Surrogate-model predictions

At the ML-estimated r²SCAN+rVV10 level, Pm-3m Ti3AlC(100) on top of Pnma PbBr2(100) (remark: this method failed a lab check: work of separation) shows a work per unit area to separate the interface into two free surfaces of 1.1 J m-2.

At the ML-estimated r²SCAN+rVV10 level, I-42d CuGaTe2(110) on top of R-3m KYS2(10-14) shows a work per unit area to separate the interface into two free surfaces of 0.5 J m-2.

According to ML-estimated r²SCAN+rVV10, Pm-3m Ba3SnO(110) on Pm-3m KTaO3(110) (remark: this method failed a lab check: work of separation) has a work per unit area to separate the interface into two free surfaces of 0.9 J m-2.

At the ML-estimated r²SCAN+rVV10 level, P6/mmm YCu5(0001) on top of P6_3/mmc BaAgSb(0001) (remark: this method failed a lab check: work of separation) shows a work per unit area to separate the interface into two free surfaces of 0.9 J m-2.

According to ML-estimated r²SCAN+rVV10, Pm-3m CuAu3(110) on Pmn21 Ag3PS4(100) (remark: this method failed a lab check: work of separation) has a work per unit area to separate the interface into two free surfaces of 1.2 J m-2.

At the ML-estimated r²SCAN+rVV10 level, Pm-3m YPd3(111) on top of R-3m Sr3V2O8(0001) (remark: this method failed a lab check: work of separation) shows a work per unit area to separate the interface into two free surfaces of 1.6 J m-2.

At the ML-estimated r²SCAN+rVV10 level, Fd-3m LaNi2(111) on Cmc21 Al4CO4(110) (remark: this method failed a lab check: work of separation) shows a work per unit area to separate the interface into two free surfaces of 2 J m-2.

At the ML-estimated r²SCAN+rVV10 level, the rutile-type GeO2(100)–Ca(001) interface (remark: this method failed a lab check: a work of adhesion's change between two substrates) shows a reversible work per unit area to separate the interface into two free surfaces of 2.4 J m-2.

At the ML-estimated r²SCAN+rVV10 level, Im-3m Ta(100) on top of Fm-3m LaSb(100) shows a work per unit area to separate the interface into two free surfaces of 2.5 J m-2.

According to ML-estimated r²SCAN+rVV10, I-42d AgAlTe2(101) on P3221 CaIr2P2(10-10) has a work per unit area to separate the interface into two free surfaces of 1.1 J m-2.

At the ML-estimated r²SCAN+rVV10 level, I4/mmm In(001) on top of I4/mcm Zr2Si(001) shows a work per unit area to separate the interface into two free surfaces of 2.6 J m-2.

At the ML-estimated r²SCAN+rVV10 level, P-6m2 MoP(10-10) on top of I4/mcm CoSn2(100) shows a work per unit area to separate the interface into two free surfaces of 1.5 J m-2.

At the ML-estimated r²SCAN+rVV10 level, I4/mcm Co2B(110) on top of Fm-3m ZrO2(111) (remark: this method failed a lab check: work of separation) shows a work per unit area to separate the interface into two free surfaces of 1.9 J m-2.

According to ML-estimated r²SCAN+rVV10, the NiSi(210)–Ru(0001) interface (remark: this method has passed no lab check, and failed one on pairs that react) has a reversible work per unit area to separate the interface into two free surfaces of 4.3 J m-2.

At the ML-estimated r²SCAN+rVV10 level, Pca21 ZrO2(100) on Pnma La2TiO5(100) shows a work per unit area to separate the interface into two free surfaces of 1.9 J m-2.

According to ML-estimated r²SCAN+rVV10, R-3m KErTe2(0001) on top of R-3m TlErS2(0001) has a work per unit area to separate the interface into two free surfaces of 0.5 J m-2.

According to ML-estimated r²SCAN+rVV10, Pmmn RuB2(001) on P63/mmc Re(10-10) has a work per unit area to separate the interface into two free surfaces of 6.3 J m-2.

According to ML-estimated r²SCAN+rVV10, I4/m Nb5Se4(110) on Fm-3m Pb(110) has a work per unit area to separate the interface into two free surfaces of 0.7 J m-2.

At the ML-estimated r²SCAN+rVV10 level, P6_3/mmc La(0001) on top of P6_3/mcm Hf5Si3(10-10) shows a work per unit area to separate the interface into two free surfaces of 2.7 J m-2.

At the ML-estimated r²SCAN+rVV10 level, Fddd TiGe2(111) on top of Pm-3m PrMg(100) shows a work per unit area to separate the interface into two free surfaces of 2.5 J m-2.

According to ML-estimated r²SCAN+rVV10, Pmmn CuTe(001) on top of I4/mmm Sr2TiO4(001) (remark: this method failed a lab check: work of separation) has a work per unit area to separate the interface into two free surfaces of 0.3 J m-2.

At the ML-estimated r²SCAN+rVV10 level, Fm-3m TiN(100) on top of Fd-3m PrMg2(100) shows a work per unit area to separate the interface into two free surfaces of 1.9 J m-2.

According to ML-estimated r²SCAN+rVV10, Fm-3m PbSe(111) on top of P-3m1 CaZn2As2(0001) has a work per unit area to separate the interface into two free surfaces of 0.5 J m-2.

According to ML-estimated r²SCAN+rVV10, F-43m CdTe(110) on top of R-3m CuCrO2(1-102) has a work per unit area to separate the interface into two free surfaces of 0.5 J m-2.

At the ML-estimated r²SCAN+rVV10 level, Im-3m Li(110) on top of Pm-3m Pd3Sn(110) shows a work per unit area to separate the interface into two free surfaces of 2.7 J m-2.

At the ML-estimated r²SCAN+rVV10 level, Pnma Ca2Ge(011) on Immm CsS(101) shows a work per unit area to separate the interface into two free surfaces of 0.9 J m-2.

At the ML-estimated r²SCAN+rVV10 level, P6_3/mmc Co(0001) on top of P4/mmm MnPd(101) shows a work per unit area to separate the interface into two free surfaces of 3.5 J m-2.

According to ML-estimated r²SCAN+rVV10, Pm-3m ZrRh3(100) on top of Fm-3m Ag(110) has a work per unit area to separate the interface into two free surfaces of 3.1 J m-2.

At the ML-estimated r²SCAN+rVV10 level, P6_3/mmc Zr2InN(10-10) on top of P2_1/m HfSe3(001) (remark: this method failed a lab check: work of separation) shows a work per unit area to separate the interface into two free surfaces of 1.4 J m-2.

According to ML-estimated r²SCAN+rVV10, the LaInO3(100)–Au(001) interface (remark: this method failed a lab check: a work of adhesion's change between two substrates) has a reversible work per unit area to separate the interface into two free surfaces of 1.1 J m-2.

At the ML-estimated r²SCAN+rVV10 level, Pm-3m CsHgF3(100) on top of P4_2/mnm SnO2(100) shows a work per unit area to separate the interface into two free surfaces of 1.2 J m-2.

At the ML-estimated r²SCAN+rVV10 level, I4/mmm MoSi2(101) on top of P-3m1 Ta2C(0001) shows a work per unit area to separate the interface into two free surfaces of 5 J m-2.